According to ML-r²SCAN, melt-quenched amorphous B₃₆Fe₄₇Si₁₇ (remark: a learned potential made the glass) has a formation energy of -0.01 eV/atom.
At the ML-r²SCAN level, K₂BaSrNb₂Sn₂O₁₂ [P1̄] shows an estimated band gap of 3.58 eV.
At the ML-r2SCAN with HSE06 band edges level, the silver vacancy (V_Ag) in Ag₂HgSiS₄ [Pc] (remark: further charges may be stable) shows a transition level above valence band (0/-1) of 0.11 eV.
At the ML-r²SCAN level, NdTi₉Al₈Ga₆Co₂ [P3m1] shows a bulk modulus of 118 GPa.